Task: estimate the ML-r²SCAN on a learned potential's paths result for gold diffusing interstitially in ZrNbAu [P4/nmm] (path: the easiest).
Answer: activation energy for migration 0.40 eV

Task: estimate the ML-r²SCAN with HSE06's shift result for amorphous Nb₀.₄₉La₀.₄₂Zr₀.₀₉O₂.₀₄ (remark: a learned potential made the glass; this method failed a lab check).
Answer: estimated Tauc gap 4.58 eV

Task: estimate the ML-r²SCAN+rVV10 result for Cr(110)/Cu₂O(111) (cuprite type) (remark: this method failed a lab check).
Answer: separation work 3.19 J m-2

Task: estimate the ML-r²SCAN result for the (110) surface of TiZrN2 [P4/mmm].
Answer: workfunction 2.32 eV